# Surrogate-model predictions for possibly hypothetical materials

- Pm-3m LuMg(100) on P63/mmc MnAs(10-10): ML-r2SCAN+rVV10 (remark: this method failed a lab check) W_sep 2.9 J/m2